1L-ZrSe2/Y (0001) was studied in ML-r²SCAN+rVV10, where its unrelaxed separation energy per unit area equals 2.37 J/m2.
Within ML-r²SCAN+rVV10, monolayer BiOI on PdTe2 is found to have an unrelaxed separation energy per unit area of 0.23 J/m2.
Within ML-r²SCAN+rVV10, 1L-PtSe2/In (101) is found to have an unrelaxed separation energy per unit area of 0.56 J/m2.
Within ML-r²SCAN+rVV10, 1L-MoSe2/Pd (111) is found to have an unrelaxed separation energy per unit area of 1.32 J/m2.
1L-InSe/Pt (100) was studied in ML-r²SCAN+rVV10, where its unrelaxed separation energy per unit area equals 1.39 J/m2.
Within ML-r²SCAN+rVV10, 1L-h-BN/ZrSiS is found to have an unrelaxed separation energy per unit area of 0.28 J/m2.
monolayer PdS2 on Os(0001) was studied in ML-r²SCAN+rVV10, where its unrelaxed separation energy per unit area equals 2.79 J/m2.
1L-GaTe/Pt3Sn (111) was studied in ML-r²SCAN+rVV10, where its unrelaxed separation energy per unit area equals 0.92 J/m2.
1L-MoS2/ZrSiTe was studied in ML-r²SCAN+rVV10, where its unrelaxed separation energy per unit area equals 0.29 J/m2.
1L-GeS/Sn (101) was studied in ML-r²SCAN+rVV10, where its unrelaxed separation energy per unit area equals 0.46 J/m2.
Within ML-r²SCAN+rVV10, 1L-PdSe2/ZrN (100) is found to have an unrelaxed separation energy per unit area of 3.03 J/m2.
1L-antimonene/Pb (100) was studied in ML-r²SCAN+rVV10, where its unrelaxed separation energy per unit area equals 0.38 J/m2.
Within ML-r²SCAN+rVV10, 1L-MoSi2N4/Td-WTe2 is found to have an unrelaxed separation energy per unit area of 0.26 J/m2.
1L-MoSSe (S side down)/Ca2N was studied in ML-r²SCAN+rVV10, where its unrelaxed separation energy per unit area equals 1.81 J/m2.
1L-ZrSe2/W (111) was studied in ML-r²SCAN+rVV10, where its unrelaxed separation energy per unit area equals 1.98 J/m2.
1L-SnO/As (0001) was studied in ML-r²SCAN+rVV10, where its unrelaxed separation energy per unit area equals 0.22 J/m2.
Within ML-r²SCAN+rVV10, 1L-PbI2/Au (100) is found to have an unrelaxed separation energy per unit area of 0.44 J/m2.
1L-arsenene/Ru (10-11) was studied in ML-r²SCAN+rVV10, where its unrelaxed separation energy per unit area equals 2.89 J/m2.
Within ML-r²SCAN+rVV10, monolayer GeS on NbSe2 is found to have an unrelaxed separation energy per unit area of 0.34 J/m2.
1L-PtSe2/Hf (0001) was studied in ML-r²SCAN+rVV10, where its unrelaxed separation energy per unit area equals 3.02 J/m2.
Within ML-r²SCAN+rVV10, 1L-ZrNCl/TiN (110) is found to have an unrelaxed separation energy per unit area of 1.18 J/m2.
1L-SnS2/Au (110) was studied in ML-r²SCAN+rVV10, where its unrelaxed separation energy per unit area equals 0.82 J/m2.
Within ML-r²SCAN+rVV10, monolayer PtTe2 on VS2 is found to have an unrelaxed separation energy per unit area of 0.34 J/m2.
1L-TiS3/NbS2 was studied in ML-r²SCAN+rVV10, where its unrelaxed separation energy per unit area equals 0.31 J/m2.
1L-ZrSe3/Sb (0001) was studied in ML-r²SCAN+rVV10, where its unrelaxed separation energy per unit area equals 0.36 J/m2.
1L-PdS2/TaC (100) was studied in ML-r²SCAN+rVV10, where its unrelaxed separation energy per unit area equals 1.19 J/m2.
monolayer MoS2 on ZrSiS was studied in ML-r²SCAN+rVV10, where its unrelaxed separation energy per unit area equals 0.30 J/m2.
monolayer α-In2Se3 (octahedral In down) on TaS2 was studied in ML-r²SCAN+rVV10, where its unrelaxed separation energy per unit area equals 0.26 J/m2.
Within ML-r²SCAN+rVV10, monolayer GaTe on Ta2Se is found to have an unrelaxed separation energy per unit area of 0.27 J/m2.
1L-SnS/VTe2 was studied in ML-r²SCAN+rVV10, where its unrelaxed separation energy per unit area equals 0.35 J/m2.
1L-ZrNCl/AuIn2 (111) was studied in ML-r²SCAN+rVV10, where its unrelaxed separation energy per unit area equals 0.29 J/m2.
Within ML-r²SCAN+rVV10, 1L-WSe2/Ca2N is found to have an unrelaxed separation energy per unit area of 1.44 J/m2.